In place of calculations or measurements, all entries below give a machine-learned model's estimate of what the named method would yield. Some random noise has been added.

For the defect-pair binding energy (all species neutral, positive for attraction) for a pair of adjacent defects in monolayer MoSe2 comprising one Ca atom in place of a host Mo atom and the Zr adatom, the ML-HSE06 value is 4.72 eV.
In the ML-HSE06 description of a single Cu interstitial paired with a single vanadium interstitial at nearest-neighbour distance in tetragonal SrTiO3, the pair binding strength (energy by which the neutral pair lies below its separate neutral constituents) is 0.71 eV.
We consider the first-neighbour pair formed by the As_N substitutional defect and the F_i defect in BN (P63/mmc), for which the ML-HSE06 association energy (energy released on pairing, with all species neutral) is 1.9 eV.
For the defect-pair binding energy (all species neutral, positive for attraction) of an interstitial Cl atom and the S-on-O substitution in adjacent positions in the SnO lattice, ML-HSE06 yields 0.01 eV.
The value we adopt for the ML-HSE06 binding energy of an extra Ta atom between lattice sites paired with the La-on-Ga substitution at nearest-neighbour distance in GaAs (remark: all defects neutral) is 1.39 eV.
The ML-HSE06 data give the neutral complex binding energy for a defect pair in zinc-blende GaSb with interstitial Mn next to the As_Sb substitutional defect as 0.7 eV.
The ML-HSE06 result for the neutral binding energy (referenced to the two isolated neutral defects, positive if pairing is favoured) of Fe occupying one In site in the first coordination shell of Sb occupying one As site in In0.5Ga0.5As, with In and Ga in alternate (001) planes (the real alloy is mostly random) is about 0.55 eV.
Checked the ML-HSE06 pair binding energy (neutral charge states, negative if unbound) for Br on the O sublattice paired with Hf at a site normally held by Ti at nearest-neighbour distance in rutile TiO2 and got 0.7 eV.
[ML-HSE06] The neutral-state binding energy for GeO2 (P42/mnm) containing interstitial vanadium and one Ti atom in an interstitial position as nearest neighbours is 0.5 eV.
The ML-HSE06 value of the neutral-state binding energy for a vacancy on the O sublattice and Au at a site normally held by Be on neighbouring sites in BeO is 7.7 eV.
[ML-HSE06] The binding energy (energy released when two neutral defects form a neutral pair) for wurtzite ZnO with one Sr atom in place of a host Zn atom sitting right next to Cl substituting for O is 0.5 eV.
Question: For substitutional Li on the Mg site directly beside Pt at an interstitial site in MgO (remark: all defects neutral), what is the binding energy in ML-HSE06? Answer: 5.7 eV.
Entry for substitutional Ni on the W site and an adsorbed Li atom on neighbouring sites in monolayer WSe2: ML-HSE06 neutral-state binding energy = 2.3 eV.
For a system consisting of substitutional Cl on the N site and the V_N defect in adjacent positions in the cubic BN lattice (remark: all defects neutral), the ML-HSE06 defect-defect binding energy is about 3.38 eV.
Next is Na at an interstitial site immediately neighbouring Se substituting for O in Y2O3 (Ia-3), where ML-HSE06 puts the neutral-pair binding energy (positive when the pair is more stable than its separate neutral parts) at 0.2 eV.
Here the neutral-state binding energy for the 1NN complex of the Ga_Si substitutional defect with an extra Nb atom between lattice sites in α-quartz SiO2 is given by ML-HSE06 as about 6.8 eV.
If you need the neutral-pair binding energy (positive when the pair is more stable than its separate neutral parts) for the C-on-S substitution and the Ti adatom in adjacent positions in the monolayer MoS2 lattice, ML-HSE06 gives about 3.53 eV.
